* LaCuSe2 (space group P21/c): ML-hybrid DFT (HSE06) high-frequency dielectric constant 8.4